Estimated by a model fitted to DFT

[ML-predicted HSE06] silicon, Cd on Si's site next to Pd on Si's site (remark: shallow levels aren't counted): E(0/-1) − E_VBM = 0.88 eV
[ML-HSE06] c-BN, Be_B-Fe_i complex (remark: shallow levels aren't counted): E(0/-1) − E_VBM = 4.98 eV
[surrogate HSE06] HfSiO4 (space group I41/amd), first-neighbour pair formed by the N-on-O substitution and Cu occupying one Hf site (remark: shallow levels aren't counted): ε(0/-2) referenced to the valence band edge = 2.54 eV
[ML-HSE06] HfZrO4 (space group Pc), Sc substituting for Zr immediately neighbouring the Ti_Hf substitutional defect, an ordered alloy (remark: shallow levels aren't counted): transition level above valence band (-1/-2) = 3.89 eV